# Values estimated by a neural network for materials that may not exist (not calculations)

CuPd14Te (Amm2) was studied in ML-DFT (r2SCAN), where its reflectance at 450 nm equals 60.2 %. Within ML-DFT (r2SCAN), Mg2Mn6N (Fm-3m) is found to have a reflectance at 450 nm of 43.6 %. AsPd9Si2 (P4/mmm) was studied in ML-DFT (r2SCAN), where its reflectance at 450 nm equals 63.1 %. Within ML-DFT (r2SCAN), BLaNRh (P4/nmm) is found to have a reflectance at 450 nm of 39.0 %. Within ML-DFT (r2SCAN), La2Pd6Sb (C2/m) is found to have a reflectance at 450 nm of 44.7 %. Within ML-DFT (r2SCAN), Mn2VZn (Fm-3m) is found to have a reflectance at 450 nm of 47.5 %. HfMnAs (P4/nmm) was studied in ML-DFT (r2SCAN), where its reflectance at 450 nm equals 45.9 %. AuPtYb (Pnma) was studied in ML-DFT (r2SCAN), where its reflectance at 450 nm equals 51.1 %. NbNi2Y2 (C2/c) was studied in ML-DFT (r2SCAN), where its reflectance at 450 nm equals 52.2 %. CuMgTi (C2/m) was studied in ML-DFT (r2SCAN), where its reflectance at 450 nm equals 55.5 %. Within ML-DFT (r2SCAN), Ga6MnNd2 (Fm-3m) is found to have a reflectance at 450 nm of 55.0 %. Within ML-DFT (r2SCAN), Au2Ge7Ni2V2 (P3) is found to have a reflectance at 450 nm of 56.1 %. BaMgZn3 (Cmcm) was studied in ML-DFT (r2SCAN), where its reflectance at 450 nm equals 59.8 %. Cu8InSnY2 (P-4m2) was studied in ML-DFT (r2SCAN), where its reflectance at 450 nm equals 51.9 %. Sr4SbW (P4/mmm) was studied in ML-r2SCAN+rVV10, where its reflectance at 450 nm equals 35.5 %. Within ML-DFT (r2SCAN), Au2BaMn3 (P6/mmm) is found to have a reflectance at 450 nm of 46.3 %.